About these data: all values are estimated by a machine-learned model of the named method and are neither calculated nor measured. Some random noise has been added.

We consider a film of barium(110) on anti-CdI2-type tantalum hemicarbide (01-11) with a sheet density of 1.4e15 H atoms per cm² at the interface (remark: not checked against measurements), for which the ML-predicted r²SCAN work of separation after relaxation is 1.9 J/m2.
The ML-predicted r²SCAN+rVV10 functional places the relaxed film-substrate work of separation for the nickel monoaluminide (110)/rutile-type magnesium fluoride (110) interface with a sheet density of 1.3e15 B atoms per cm² (remark: this method failed a lab check: a work of adhesion's change between two substrates) at about 0.3 J/m2.
For a system consisting of an interface holding a sheet density of 2.1e14 F atoms per cm² between silver(001) and Al-ended 211 MAX-type Ti2AlC(0001) (remark: not checked against measurements), the ML-predicted r²SCAN work of separation (relaxed, with the impurity staying on whichever surface gives the lower energy) is 1.7 J/m2.
Density functional theory with ML-predicted HSE06 puts the complex binding energy (neutral pair from neutral constituents, positive = bound) for the phosphorus–antimony complex (P_{C}–Sb_{C}) in 4H-silicon carbide at about 0.5 eV.
Within the ML-predicted HSE06 approximation, the binding energy Eb (neutral pair from neutral constituents, positive means attraction) for Ni on Ga's site next to interstitial Cl in zinc-blende GaP (F-43m) takes the value 0.7 eV.
Going by ML-predicted HSE06, the binding energy (positive if they attract) (between neutral defects) for an iron interstitial defect adjacent to a hydrogen-on-nitrogen substitution in β-silicon nitride (P63/m, No. 176) should be about 4.4 eV.
ML-predicted r²SCAN | one Zn atom in place of a host Si atom at the interface that SiGe(100) forms with titanium monosilicide (remark: an idealized interface) | minimum segregation energy (interface minus semiconductor interior, at the most favourable site) | about -1.2 eV
For a system consisting of an In vacancy defect paired with a Ti atom occupying an In lattice site (v_In–Ti_In) in bixbyite indium oxide (Ia-3), the ML-predicted HSE06 binding energy (neutral defects, > 0 is attractive) is 2.21 eV.
The ML-predicted r²SCAN prediction for the relaxed work of adhesion of antimony(0001) deposited over 5.6e14 Mg atoms per square centimetre on wurtzite-type aluminum nitride (11-20) (remark: not checked against measurements) is 0.9 J/m2.
In the ML-predicted HSE06 description of Fe at an interstitial site next to Au at an interstitial site in zircon-type ZrSiO4, the pairing energy (neutral pair from neutral constituents, energy released on pairing) is 1.9 eV.
Density functional theory with ML-predicted HSE06 puts the binding energy (positive if they attract) (between neutral defects) for P on O's site next to interstitial W in cubic Y2O3 (Ia-3) at 4.80 eV.
